Estimated by a model fitted to DFT

At the ML-predicted r²SCAN+rVV10 level, fluorite ThO2 (111) with a trigonal SrMg2Sb2 (0001) overlayer shows an interfacial work of separation of 0.85 J/m^2.

According to ML-predicted r²SCAN+rVV10, I4/mmm In(110) on Immm Na2PtO2(010) (remark: this method failed a lab check: work of separation) has an interfacial work of separation of 0.81 J/m^2.

At the ML-predicted r²SCAN+rVV10 level, Pm-3m Ti3InN(100) on P4/mmm NbIr(110) shows an interfacial work of separation of 4.2 J/m^2.

According to ML-predicted r²SCAN+rVV10, cubic GaAs (100) with a MoSi2-type TaNi2 (110) overlayer (remark: this method failed a lab check: work of separation) has an interfacial work of separation of 2.42 J/m^2.

At the ML-predicted r²SCAN+rVV10 level, CaCu5-type ThIr5 (11-21) with a cubic LaNi2 (111) overlayer shows an interfacial work of separation of 3.54 J/m^2.

At the ML-predicted r²SCAN+rVV10 level, Pm-3m PrMg(100) on P4/mmm NbIr(101) shows an interfacial work of separation of 2.95 J/m^2.

According to ML-predicted r²SCAN+rVV10, C2221 Y3TaO7(100) on R-3m CdCN2(01-12) has an interfacial work of separation of 0.9 J/m^2.

According to ML-predicted r²SCAN+rVV10, Pm-3m YMg(111) on Fm-3m Pb(111) has an interfacial work of separation of 1.98 J/m^2.

At the ML-predicted r²SCAN+rVV10 level, orthorhombic TiSi (110) with a monoclinic TaSb2 (20-1) overlayer shows an interfacial work of separation of 1.67 J/m^2.

According to ML-predicted r²SCAN+rVV10, cubic ScPt3 (111) with a B2 VTc (111) overlayer has an interfacial work of separation of 4.16 J/m^2.

According to ML-predicted r²SCAN+rVV10, cubic LaPt2 (110) with a cubic TaN (100) overlayer has an interfacial work of separation of 2.2 J/m^2.

At the ML-predicted r²SCAN+rVV10 level, the Cu (001)–ZnF2 (110) interface (remark: this method failed a lab check: a work of adhesion's change between two substrates) shows an interfacial work of separation of 0.74 J/m^2.

At the ML-predicted r²SCAN+rVV10 level, Ca(001) on K-ended KMgF3(001) (cubic perovskite structure) (remark: this method failed a lab check: a work of adhesion's change between two substrates) shows an interfacial work of separation of 0.22 J/m^2.

At the ML-predicted r²SCAN+rVV10 level, defect chalcopyrite ZnAl2Te4 (100) with an orthorhombic SrN6 (001) overlayer shows an interfacial work of separation of 0.5 J/m^2.

According to ML-predicted r²SCAN+rVV10, Pm-3m YPt3(110) on R-3 CaSnO3(10-14) (remark: this method failed a lab check: work of separation) has an interfacial work of separation of 1.97 J/m^2.

According to ML-predicted r²SCAN+rVV10, Fm-3m NiSi2(110) on Pm-3m NbRh3(100) has an interfacial work of separation of 4.35 J/m^2.

At the ML-predicted r²SCAN+rVV10 level, rhombohedral KBrO3 (11-20) with a fcc Rh (100) overlayer (remark: this method failed a lab check: work of separation) shows an interfacial work of separation of 1.32 J/m^2.

According to ML-predicted r²SCAN+rVV10, the La (111)–V2C (110) interface (remark: this method has passed no lab check, and failed one on pairs that react) has an interfacial work of separation of 3 J/m^2.

According to ML-predicted r²SCAN+rVV10, orthorhombic Ag3Sn (021) with a hexagonal Hf (10-11) overlayer has an interfacial work of separation of 2.9 J/m^2.

According to ML-predicted r²SCAN+rVV10, orthorhombic FeP2 (010) with a tetragonal CoSn2 (101) overlayer (remark: this method failed a lab check: work of separation) has an interfacial work of separation of 2 J/m^2.

According to ML-predicted r²SCAN+rVV10, SiC (100) (F-43m) with a cubic RuAl (110) overlayer (remark: this method failed a lab check: work of separation) has an interfacial work of separation of 5.52 J/m^2.

At the ML-predicted r²SCAN+rVV10 level, the Be (0001)–TaC (110) interface (remark: this method has passed no lab check, and failed one on pairs that react) shows an interfacial work of separation of 3.96 J/m^2.

At the ML-predicted r²SCAN+rVV10 level, rhombohedral SrCN2 (11-20) with a tetragonal TiGa3 (001) overlayer (remark: this method failed a lab check: work of separation) shows an interfacial work of separation of 0.99 J/m^2.

At the ML-predicted r²SCAN+rVV10 level, β-BeO2H2 (001) with a rutile RuO2 (110) overlayer (remark: this method failed a lab check: work of separation) shows an interfacial work of separation of 1.04 J/m^2.

According to ML-predicted r²SCAN+rVV10, rhombohedral Ge4As2Te7 (0001) with a tetragonal FePt (101) overlayer (remark: this method failed a lab check: work of separation) has an interfacial work of separation of 1.31 J/m^2.

According to ML-predicted r²SCAN+rVV10, rosiaite-type PbSb2O6 (10-12) with a tetragonal SrMoO4 (001) overlayer has an interfacial work of separation of 0.86 J/m^2.

According to ML-predicted r²SCAN+rVV10, Pm-3m RuAl(111) on P63/mmc WSe2(0001) (remark: this method failed a lab check: work of separation) has an interfacial work of separation of 1.17 J/m^2.

At the ML-predicted r²SCAN+rVV10 level, half-Heusler LiAlGe (110) with a tetragonal RbN3 (001) overlayer shows an interfacial work of separation of 0.76 J/m^2.

At the ML-predicted r²SCAN+rVV10 level, the Pt (111)–HfGeO4 (112) interface (remark: this method failed a lab check: a work of adhesion's change between two substrates) shows an interfacial work of separation of 1.48 J/m^2.

According to ML-predicted r²SCAN+rVV10, rhombohedral Ge4As2Te7 (0001) with a tetragonal RbAlF4 (001) overlayer has an interfacial work of separation of 0.16 J/m^2.

At the ML-predicted r²SCAN+rVV10 level, B20 PdGa (110) with a cubic LaMg2 (110) overlayer shows an interfacial work of separation of 2.88 J/m^2.

According to ML-predicted r²SCAN+rVV10, cubic SrS (100) with a L21 Co2MnAl (110) overlayer (remark: this method failed a lab check: work of separation) has an interfacial work of separation of 0.9 J/m^2.